These calculated values have been blurred a little, so none is exact

approximate HSE06 run on wurtzite GaN, substitutional lithium on the gallium sublattice paired with a lithium atom occupying a gallium site (remark: the host may rearrange around Li_Ga–Li_Ga(0); the host may rearrange around Li_Ga–Li_Ga(-1)) finished: 0/-1 thermodynamic level below the CBM = 2.46 eV
approximate HSE06 run on HfO2 in Pca21, nearest-neighbour pair of N at a site normally held by O and Sc on the Hf sublattice (remark: the host may rearrange around N_O–Sc_Hf(+4); N_O–Sc_Hf(+4) may not be converged) finished: CBM-referenced depth of ε(+4/+3) = 5.19 eV